compound  symmetry  method  result
Ga10 Ir4 Sr5 Zn12  I4/mmm  ML-DFT (r2SCAN)  density 7.76 g/cm^3
Ag1 La3 Os2 Ru1 Te4  P-3m1  ML-DFT (r2SCAN)  predicted SOC-corrected band gap 0.01 eV